Estimates, from a fitted model

For each compound: ML-estimated static dielectric constant ε_s; ML-estimated coefficient of thermal conductivity [W m⁻¹ K⁻¹]
Hf3PtO8 | 18, 5.3
P0.95Zn0.05 | 10, 6.3
Bi2Ti3O9 | 90, 1.75
La0.47Ca0.53PbO3 | 23, 1.72
Hg4PrB3O10 | 11, 1.36
Ca2PrNbO6 | 30, 1.86
SmNbSe4 | 20, 1.12
ScAsO3 | 11, 4.71
MgCuO2 | 12, 10.3
Pb0.89Sr0.11MnO3 | 55, 1.89
SrHf0.16Ti0.84O3 | 230, 5.4
KNbZnO4 | 10, 1.68
LiFeSiO4 | 10, 5.4
Sr2YSb0.03Nb0.97La0.016O6.032 | 28, 2.49
Na0.6Li0.4TaO3 | 64, 2.74
trigonal Ta2Nb2Cd5O15 (P-3m1, #164) | 40, 1.42